Machine-learning estimates, not calculations

{"compound": "rhombohedral scandium chloride (0001) grown on hexagonal molybdenum disulfide (0001)", "method": "ML-estimated r²SCAN+rVV10", "work per unit area to separate the interface into two free surfaces [J m⁻²]": 0.22}
{"compound": "Pm-3m Ca3SnO(110) on Pm-3m SrTiO3(110)", "method": "ML-estimated r²SCAN+rVV10", "work per unit area to separate the interface into two free surfaces [J m⁻²]": 1.04}
{"compound": "Pnma IrSi(101) on R-3c GaF3(0001)", "method": "ML-estimated r²SCAN+rVV10", "remark": "this method failed a lab check: work of separation", "work per unit area to separate the interface into two free surfaces [J m⁻²]": 1.69}
{"compound": "cadmium(0001)/tantalum(V) nitride (011) interface", "method": "ML-estimated r²SCAN+rVV10", "remark": "this method failed its lab check", "reversible work per unit area to separate the interface into two free surfaces [J m⁻²]": 0.78}